Machine-learning estimates, not calculations

monoclinic ZrO2 (P21/c), F on O's site next to W on Zr's site
functional: estimated HSE06
binding energy (positive if they attract) (F_O(+1) + W_Zr(+1) → F_O–W_Zr(+2)): -0.2 eV

baddeleyite-type HfO2, barium–beryllium complex (Ba_Hf–Be_i)
functional: estimated HSE06
binding energy (positive if they attract) (between neutral defects): 6.93 eV

zincblende AlAs (F-43m), vacancy-mediated rhenium diffusion on the aluminum sublattice, -1 charge state
functional: estimated HSE06
migration barrier: 2.35 eV

wurtzite GaN, arsenic–titanium complex (As_Ga–Ti_Ga)
functional: ML-HSE06
remark: shallow levels aren't counted
transition level above valence band (+3/+2): 1.88 eV